Estimated by a model fitted to DFT

1. monoclinic Nb$_{2}$O$_{5}$ (100) grown on rhombohedral ZnSnF$_{6}$ (01$\bar{1}$2): ML-r2SCAN+rVV10 work of separation 0.7 J m-2
2. monoclinic Ni$_{3}$Sn$_{4}$ (100) grown on fluorite ThO$_{2}$ (111): ML-r2SCAN+rVV10 (remark: this method failed a lab check: work of separation) work of separation 1.3 J m-2
3. Al-ended Ta$_{2}$AlC (0001) (211 MAX structure)/Ni (111) interface: ML-r2SCAN+rVV10 (remark: this method has passed no lab check, and failed one on pairs that react) work of separation 4.5 J m-2
4. Pnma Ni2Ge(001) on Pnma TlAgTe(101): ML-r2SCAN+rVV10 (remark: this method failed a lab check: work of separation) work of separation 1.8 J m-2
5. orthorhombic Nb$_{2}$B$_{3}$ (010) grown on α-Ti$_{3}$SiC$_{2}$ (0001): ML-r2SCAN+rVV10 work of separation 4.4 J m-2
6. hexagonal Cr$_{2}$AlC (0001) grown on rhombohedral RbSmS$_{2}$ (10$\bar{1}$4): ML-r2SCAN+rVV10 (remark: this method failed a lab check: work of separation) work of separation 1.9 J m-2
7. rhombohedral Bi$_{4}$Se$_{3}$ (0001) grown on orthorhombic Cr$_{3}$C$_{2}$ (100): ML-r2SCAN+rVV10 work of separation 2.2 J m-2
8. A15 Nb$_{3}$Te (110) grown on orthorhombic GaO$_{2}$H (100): ML-r2SCAN+rVV10 (remark: this method failed a lab check: work of separation) work of separation 1.6 J m-2